Q: What does ML-r2SCAN+rVV10 with HSE06 band edges give for a missing Cl atom in Fr2SeCl6 [P-1, #2] (remark: further charges may be stable)?
A: The (−1/0) CTL above the VBM is 2.26 eV.

Q: What does ML-r2SCAN with HSE06 band edges give for a Fe-on-Ge antisite in Fe2GeO4Br2 [Pnma, #62] (remark: further charges may be stable)?
A: The (−1/0) CTL above the VBM is 1.10 eV.